- KCaF4·H2O [Pnna, no. 52]: ML-DFT (r2SCAN) hole mass 25.1 m_e
- V2ZnSe6 [C2/m, no. 12]: ML-hybrid DFT (HSE06) predicted band gap 0.00 eV
- Y8Fe8P8C3N [P-4, no. 81]: ML-DFT (r2SCAN) predicted band gap 0.00 eV
- Ba3NbP3O [Pnma, no. 62]: ML-r2SCAN and r2SCAN+rVV10 static dielectric constant 13.4
- non-crystalline Ge–Te–Se–S (18 at.% Ge, 44 at.% Te, 6 at.% Se and 32 at.% S): ML-r2SCAN with HSE06's shift (remark: a learned potential made the glass; this method failed a lab check) predicted Tauc gap 0.94 eV
- Ga2Cu2O5 [C2/m, no. 12]: ML-hybrid DFT (HSE06) predicted band gap 3.20 eV
- I4/mmm Sm2O2Te(101) on R-3m YOF(0001): ML-r2SCAN+rVV10 (remark: this method failed a lab check) work of separation 0.50 J/m²
- amorphous Ni77Cu23: ML-DFT (r2SCAN) (remark: a learned potential made the glass) density 9.03 g/cm³